Neural-network predictions for possibly hypothetical materials (not simulated directly)

ML-r2SCAN run on Yb₂Nb₃₆Bi₃Sb₉P₂ in I4mm finished: L* (CIELAB colour) = 77.9
ML-r2SCAN run on Ti₂Rh₉Cu in Pmc2₁ finished: ε2 at 2 eV excluding the intraband (Drude) term = 36.7
ML-r2SCAN run on Pt₂Co₄GaSb in R3̄m finished: longitudinal sound velocity vL = 4.52 km/s
ML-r2SCAN run on Zr₈Pd₂Rh in C2/m finished: λ × ρ0 = 20.0 ×10⁻¹⁶ Ω m²
ML-r2SCAN run on BaInON in Imm2, temp. 300 K finished: four-phonon share of heat-carrying phonon scattering in per cent = 10.0
ML-r2SCAN run on Zr₉Se₂ in I4₁/amd finished: net magnetic moment μ = 0.000 μB per atom
ML-r2SCAN run on La₇Rh₄Ir in Cm finished: ΘD = 159 K
ML-r2SCAN run on LaRh9Ge2 in I41/amd finished: ε2 at 0.75 eV excluding the intraband (Drude) term = 79
ML-r2SCAN run on CaLa3Sc2 in I41/amd finished: zero-point energy = 18.9 meV per atom
ML-HSE06 run on BaAg₂GeSe₃S in P1̄ finished: birefringence = 0.216
ML-r2SCAN run on NdY₇Mg₈As₈ in P3m1 finished: ε2 at 1.25 eV excluding the intraband (Drude) term = 11.9
ML-r2SCAN run on Rb₃KMo₂O₈ in P3̄m1 finished: elastic stiffness C11 = 47 GPa